Within ML-r²SCAN, BaCaOs2O8 (I41/a) is found to have a formation energy of -1.88 eV per atom.
Ba2ZnUO6 (P21/c) was studied in ML-r²SCAN, where its static dielectric constant equals 19.0.
Within ML-r²SCAN, Ti2V2B3Ru2C2 (Cmmm) is found to have a formation energy of -0.75 eV per atom.
A neutral Na vacancy in Na4In3B2Ir4 (P3m1) (Na-rich) was studied in ML-r²SCAN, where its formation energy equals 0.80 eV.
Within ML-r²SCAN, MgB2 on H-terminated diamond(001) is found to have an interface energy of 1.99 J/m².
The (110) surface of MgHgSe2 (I-42d) was studied in ML-r²SCAN, where its surface energy equals 0.35 J/m².
Within ML-r²SCAN, MgSO4 (C2/m) is found to have an estimated band gap of 6.48 eV.
Within ML-r²SCAN, Ca5Hf3Ni3B12Rh6 (I4/mmm) is found to have a bulk modulus of 134 GPa.
Within ML-r²SCAN+rVV10, the (100) surface of Li8ScCo4Sn3S16 (Pmn21) is found to have an ionization potential of 5.40 eV.
Within ML-r²SCAN, non-crystalline Ge31As24Sb9Te36 (remark: a learned potential made the glass) is found to have a static dielectric constant of 27.0.
β-Al0.25In0.5Ga1.25O3/β-In0.25Ga1.75O3 on β-Al0.25In0.5Ga1.25O3(010) was studied in an ML model of a dielectric-dependent hybrid + SOC (remark: this method failed a lab check), where its electron barrier from the first layer into the second equals 0.00 eV.
Hf5Si3 deposited on Si(111), with Er segregation was studied in ML-r²SCAN, where its interface energy equals 0.50 J/m².
Within ML-r²SCAN, Mg2Zn2In3 (Cmmm) is found to have a plasma frequency of 8.07 eV.
Within ML-r²SCAN, Nb8Si3Mo9Ru4 (P6mm) is found to have an estimated band gap of 0.00 eV.
I4/mmm MoSi2(101) on P43212 Cu2S(101) was studied in ML-r²SCAN+rVV10 with HSE06 band edges (remark: this method failed a lab check), where its electron barrier equals 0.60 eV.
Within ML-r²SCAN, IrW on amorphous HfO2 (remark: a learned potential made the glass) is found to have a unrelaxed work of separation of 2.88 J/m².